crystal  space group  case  theory  result
CuBaPH  P4/nmm, no. 129  (111) slab  ML-r²SCAN+rVV10  specific surface energy 0.64 J m-2
BeK2GeTe4  I-42m, no. 121  (100) slab  ML-DFT (r2SCAN)  E_vac − E_VBM 5.35 eV